Ti-Pd-Ni compound TiPd2Ni (No. 139), (110) face
functional: an ML model of the study of adsorption in HSE06+D4 (starting from r2SCAN's structures)
energy of adsorption of OH from the D4-corrected HSE06 hybrid functional: -1.5 eV

Sr8Te4Se2SO (No. 14)
functional: ML-r2SCAN+rVV10
bulk modulus: 42 GPa

Ir(001) on NiSi2(110) (fluorite structure)
functional: ML-r2SCAN+rVV10
remark: this method failed a lab check
work of separation (WoS): 5.0 J/m2

MoO2Cl2 (No. 9)
functional: ML-HSE06
estimated band gap: 3.2 eV